{"formula": "I4/mmm In(101) on P-1 Mg2V2O7(001)", "xc": "ML-r²SCAN+rVV10 with HSE06 band edges", "remark": "this method failed a lab check", "n-type SBH [eV]": 0.39}
{"formula": "P-6m2 niobium nitride (10-10)/F-43m gallium arsenide (111)B Schottky contact, coincidence cell 2", "xc": "ML-r²SCAN+rVV10 with HSE06 band edges", "remark": "this method failed a lab check", "n-type SBH [eV]": 1.20}
{"formula": "C2/m cobalt monogermanide (100)/Fm-3m chromium nitride (100) Schottky contact", "xc": "ML-r²SCAN+rVV10 with HSE06 band edges", "remark": "this method failed a lab check", "n-type SBH [eV]": 0.48}
{"formula": "P6/mmm ytterbium disilicide (11-21)/Fm-3m magnesium oxide (100) Schottky contact", "xc": "ML-r²SCAN+rVV10 with HSE06 band edges", "remark": "this method failed a lab check", "n-type SBH [eV]": 2.94}
{"formula": "I4/mmm tungsten disilicide (001)/C2/m lutetium pyrosilicate (110) Schottky contact", "xc": "ML-r²SCAN+rVV10 with HSE06 band edges", "remark": "this method failed a lab check", "n-type SBH [eV]": 1.68}
{"formula": "Pbcn dimolybdenum carbide (010)/Cmcm tantalum(V) nitride (001) Schottky contact", "xc": "ML-r²SCAN+rVV10 with HSE06 band edges", "remark": "this method failed a lab check", "n-type SBH [eV]": 0.21}
{"formula": "Fm-3m calcium(111)/C2/m arsenic telluride (201) Schottky contact", "xc": "ML-r²SCAN+rVV10 with HSE06 band edges", "remark": "this method failed a lab check", "n-type SBH [eV]": 0.05}
{"formula": "Fm-3m cobalt(100)/Fm-3m lithium oxide (111) Schottky contact", "xc": "ML-r²SCAN+rVV10 with HSE06 band edges", "remark": "this method failed a lab check", "n-type SBH [eV]": 4.08}
{"formula": "Cmcm BaPd(010)/Pm-3m potassium zinc fluoride (100) Schottky contact, coincidence cell 3", "xc": "ML-r²SCAN+rVV10 with HSE06 band edges", "remark": "this method failed a lab check", "n-type SBH [eV]": 0.70}
{"formula": "I4/mmm zirconium trialuminide (001)/P4/nmm BaHfN2(001) Schottky contact", "xc": "ML-r²SCAN+rVV10 with HSE06 band edges", "remark": "this method failed a lab check", "n-type SBH [eV]": 0.29}
{"formula": "P63/mmc Cd(0001) on P-3m1 MgI2(0001)", "xc": "ML-r²SCAN+rVV10 with HSE06 band edges", "remark": "this method failed a lab check", "n-type SBH [eV]": 1.04}
{"formula": "Pm-3m PrHg(100) on F-43m CdTe(100)", "xc": "ML-r²SCAN+rVV10 with HSE06 band edges", "remark": "this method failed a lab check; 4f levels left out", "n-type SBH [eV]": 0.09}
{"formula": "Fm-3m titanium nitride (100)/P42/mnm cobalt(II) fluoride (110) Schottky contact", "xc": "ML-r²SCAN+rVV10 with HSE06 band edges", "remark": "this method failed a lab check", "n-type SBH [eV]": 2.04}
{"formula": "P6/mmm tantalum diboride (10-11)/I4mm BST50(100) [perovskite (110)] Schottky contact", "xc": "ML-r²SCAN+rVV10 with HSE06 band edges", "remark": "this method failed a lab check", "n-type SBH [eV]": 0.08}
{"formula": "Fm-3m nickel disilicide (111)/F-43m gallium phosphide (110) Schottky contact", "xc": "ML-r²SCAN+rVV10 with HSE06 band edges", "remark": "this method failed a lab check", "n-type SBH [eV]": 1.24}
{"formula": "Im-3m tungsten(100)/Fm-3m barium telluride (100) Schottky contact", "xc": "ML-r²SCAN+rVV10 with HSE06 band edges", "remark": "this method failed a lab check", "n-type SBH [eV]": 0.15}
{"formula": "Im-3m W(100) on I4/mmm Ba2SnO4(001), fit 2", "xc": "ML-r²SCAN+rVV10 with HSE06 band edges", "remark": "this method failed a lab check", "n-type SBH [eV]": 0.30}
{"formula": "Fd-3m TiW(110) [bcc (110)]/R-3c Al6Ge5(11-20) Schottky contact", "xc": "ML-r²SCAN+rVV10 with HSE06 band edges", "remark": "this method failed a lab check", "n-type SBH [eV]": 0.58}
{"formula": "P63/mmc ruthenium(10-11)/Pna21 zinc germanium nitride (100) Schottky contact", "xc": "ML-r²SCAN+rVV10 with HSE06 band edges", "remark": "this method failed a lab check", "n-type SBH [eV]": 1.30}
{"formula": "Fm-3m cobalt disilicide (111)/P42/mnm magnesium antimonate (001) Schottky contact", "xc": "ML-r²SCAN+rVV10 with HSE06 band edges", "remark": "this method failed a lab check", "n-type SBH [eV]": 0.26}
{"formula": "Cmcm niobium monoboride (010)/Fm-3m magnesium sulfide (100) Schottky contact", "xc": "ML-r²SCAN+rVV10 with HSE06 band edges", "remark": "this method failed a lab check", "n-type SBH [eV]": 0.63}
{"formula": "Pm-3m NdCd(110) on Pnna GeAsSe(001)", "xc": "ML-r²SCAN+rVV10 with HSE06 band edges", "remark": "this method failed a lab check; 4f levels left out", "n-type SBH [eV]": 1.14}
{"formula": "Pnma Ni2Ge(001) on Pm-3m UO3(100)", "xc": "ML-r²SCAN+rVV10 with HSE06 band edges", "remark": "this method failed a lab check", "n-type SBH [eV]": 0.41}
{"formula": "I41/amd MoB(001) on Ama2 Sr2GeSe4(010)", "xc": "ML-r²SCAN+rVV10 with HSE06 band edges", "remark": "this method failed a lab check", "n-type SBH [eV]": 0.85}